Properties predicted by machine learning for materials that may not exist (not first-principles results).

ML-HSE06 + SOC run on junction between gallium arsenide and Hg₀.₃₁₂₅Mg₀.₅₆₂₅Cd₀.₁₂₅S₀.₁₂₅Se₀.₈₇₅ grown on InP(110) finished: estimated first layer's gap = 0.536 eV
ML-HSE06 + SOC run on junction between In₀.₁₂₅Ga₀.₈₇₅As₀.₁₈₇₅P₀.₈₁₂₅ and In₀.₅Al₀.₄₃₇₅Ga₀.₀₆₂₅As grown on GaAs(001) finished: estimated first layer's gap = 1.79 eV
ML-HSE06 + SOC run on junction between Cd₀.₉₃₇₅Mg₀.₀₆₂₅Te and Hg₀.₂₅Zn₀.₂₅Cd₀.₅Te grown on MgTe(001) finished: estimated first layer's gap = 1.36 eV
ML-HSE06 + SOC run on junction between In₀.₇₅Ga₀.₂₅As and In₀.₉₃₇₅Ga₀.₀₆₂₅As₀.₁₈₇₅P₀.₈₁₂₅ grown on In₀.₃₆Ga₀.₆₄As(001) finished: estimated first layer's gap = 0.467 eV
ML-HSE06 + SOC run on junction between gallium arsenide and Si₀.₇₁₈₇₅Ge₀.₂₈₁₂₅ grown on Si(110) finished: estimated first layer's gap = 0.87 eV
ML-HSE06 + SOC run on junction between silicon and Si₀.₄₀₆₂₅Ge₀.₅₉₃₇₅ grown on Ge(110) finished: estimated first layer's gap = 0.81 eV
ML-HSE06 + SOC run on MgS/In0.3125Al0.6875As0.3125P0.6875 on GaAs(001) finished: estimated first layer's gap = 4.52 eV
ML-HSE06 + SOC run on junction between In₀.₁₂₅Ga₀.₈₇₅As₀.₈₁₂₅P₀.₁₈₇₅ and In₀.₀₆₂₅Ga₀.₉₃₇₅As grown on GaAs(001) finished: estimated first layer's gap = 1.30 eV